Surrogate-model predictions

P-3m1 PdTe2(0001) on P63/mcm Sc5Ge3(0001) by surrogate r²SCAN+rVV10 → ideal work of separation (W_sep) 2.34 J/m^2